ML-r2SCAN meta-GGA predicts that the Fe-Cu-Pd compound Fe21Cu4Pd19 in P4/nbm, #125 has an imaginary part of the dielectric constant due to interband transitions at 2 eV of 20.0.
ML-r2SCAN meta-GGA predicts that the La-Rh-Ag compound LaRhAg2 in I4/mmm, #139 has an imaginary part of the dielectric constant due to interband transitions at 2 eV of 19.1.
ML-r2SCAN meta-GGA predicts that hafnium manganese cobalt boride (Hf2MnCo5B2) in P4/mbm, #127 has an imaginary part of the dielectric constant due to interband transitions at 2 eV of 22.6.
ML-r2SCAN meta-GGA gives Zr2CN in P4/mmm, #123 an imaginary part of the dielectric constant due to interband transitions at 2 eV of 3.55.
ML-r2SCAN meta-GGA gives the La-Ni-Pd compound LaNi6Pd6 in Immm, #71 an imaginary part of the dielectric constant due to interband transitions at 2 eV of 19.8.
ML-r2SCAN meta-GGA predicts that P2BiSi in Pmn21, #31 has an imaginary part of the dielectric constant due to interband transitions at 2 eV of 12.5.
ML-r2SCAN meta-GGA gives Ca5Zn3Sb2Ru2 in P-1, #2 an imaginary part of the dielectric constant due to interband transitions at 2 eV of 15.4.
ML-r2SCAN meta-GGA gives V2Ni4Sb12Rh7 in I4/mcm, #140 an imaginary part of the dielectric constant due to interband transitions at 2 eV of 21.0.
ML-r2SCAN meta-GGA gives Sr2Ni4GeSn3 in Fmmm, #69 an imaginary part of the dielectric constant due to interband transitions at 2 eV of 9.7.
ML-r2SCAN meta-GGA predicts that the Ni-Ag-Cr compound Ni3AgCr in Imm2, #44 has an imaginary part of the dielectric constant due to interband transitions at 2 eV of 22.3.
ML-r2SCAN meta-GGA gives YPd2Sn2 in C2/m an imaginary part of the dielectric constant due to interband transitions at 2 eV of 13.9.
ML-r2SCAN meta-GGA gives magnesium ruthenium phosphide (MgRuP) in P4/nmm, #129 an imaginary part of the dielectric constant due to interband transitions at 2 eV of 14.4.
ML-r2SCAN meta-GGA predicts that Ba6Mo2O in Fm-3m has an imaginary part of the dielectric constant due to interband transitions at 2 eV of 12.5.
ML-r2SCAN meta-GGA gives Sc5Pd6Co in Immm an imaginary part of the dielectric constant due to interband transitions at 2 eV of 10.6.
ML-r2SCAN meta-GGA predicts that FeCu9Pd3Ru4 in P-4 has an imaginary part of the dielectric constant due to interband transitions at 2 eV of 26.6.
ML-r2SCAN meta-GGA gives Ta2Sb3TeRu2 in Pbcn, #60 an imaginary part of the dielectric constant due to interband transitions at 2 eV of 19.6.
ML-r2SCAN meta-GGA predicts that the Sr-Gd-Pt compound SrGd2Pt3 in P6/mmm, #191 has an imaginary part of the dielectric constant due to interband transitions at 2 eV of 12.3.
ML-r2SCAN meta-GGA gives lutetium zirconium selenide (LuZr4Se8) in R-3m, #166 an imaginary part of the dielectric constant due to interband transitions at 2 eV of 6.27.
ML-r2SCAN meta-GGA gives the La-Pd-Pt-Al compound La2PdPtAl4 in Amm2, #38 an imaginary part of the dielectric constant due to interband transitions at 2 eV of 20.8.
ML-r2SCAN+rVV10 gives SrCa2AgN in P4/mmm an imaginary part of the dielectric constant due to interband transitions at 2 eV of 2.82.
ML-r2SCAN meta-GGA gives HfNbMn in Imma an imaginary part of the dielectric constant due to interband transitions at 2 eV of 29.5.
ML-r2SCAN meta-GGA predicts that the Hf-Ni-Cu-Pd compound Hf2Ni3CuPd2 in P2, #3 has an imaginary part of the dielectric constant due to interband transitions at 2 eV of 30.1.
ML-r2SCAN meta-GGA gives molybdenum palladium arsenide (Mo3PdAs) in I4mm, #107 an imaginary part of the dielectric constant due to interband transitions at 2 eV of 30.5.
ML-r2SCAN meta-GGA predicts that Hf2ZrAgSc2Al3 in Amm2, #38 has an imaginary part of the dielectric constant due to interband transitions at 2 eV of 19.3.